Estimated by a model fitted to DFT

With estimated r2SCAN+rVV10, we obtain for La(001) on a zircon-type ScPO<sub>4</sub>(100) substrate (remark: this method failed a lab check: a work of adhesion's change between two substrates) an interfacial cleavage energy of 0.99 J/m2. Calculations on Fm-3m Al(111) on Pnma LaBO3(101) with estimated r2SCAN+rVV10 (remark: this method failed a lab check: work of separation) yield a work of separation (WoS) of 0.62 J/m2. Calculations on hexagonal NiSb(10-11) covered by cubic TbMg(100) with estimated r2SCAN+rVV10 yield a work of separation (WoS) of 3.25 J/m2. With estimated r2SCAN+rVV10, we obtain for hexagonal NbSi<sub>2</sub>(10-10) covered by cubic NbIr<sub>3</sub>(100) a work of separation (WoS) of 5.16 J/m2. Calculations on rhombohedral Bi<sub>2</sub>Te<sub>2</sub>S(0001) covered by hexagonal C(0001) with estimated r2SCAN+rVV10 (remark: this method failed a lab check: work of separation) yield a work of separation (WoS) of 0.3 J/m2. With estimated r2SCAN+rVV10, we obtain for cubic YbHg(111) covered by cubic TbHg(111) a work of separation (WoS) of 2.57 J/m2. With estimated r2SCAN+rVV10, we obtain for trigonal SrMg<sub>2</sub>As<sub>2</sub>(0001) covered by hexagonal Sr(10-11) (remark: this method failed a lab check: work of separation) a work of separation (WoS) of 0.82 J/m2. With estimated r2SCAN+rVV10, we obtain for V(110) on a cuprite-type Cu<sub>2</sub>O(111) substrate (remark: this method failed a lab check: a work of adhesion's change between two substrates) an interfacial cleavage energy of 4.11 J/m2. With estimated r2SCAN+rVV10, we obtain for monoclinic BiVO<sub>4</sub>(010) covered by cubic Bi<sub>2</sub>Ru<sub>2</sub>O<sub>7</sub>(100) (remark: this method failed a lab check: work of separation) a work of separation (WoS) of 1.1 J/m2. Calculations on cubic ScAs(100) covered by orthorhombic ZrPtGe(001) with estimated r2SCAN+rVV10 yield a work of separation (WoS) of 1.95 J/m2. With estimated r2SCAN+rVV10, we obtain for hexagonal YSF(0001) covered by orthorhombic BaCu<sub>2</sub>S<sub>2</sub>(101) a work of separation (WoS) of 1.24 J/m2. With estimated r2SCAN+rVV10, we obtain for hexagonal LaCu<sub>2</sub>(0001) covered by cubic Cu(111) a work of separation (WoS) of 3.08 J/m2.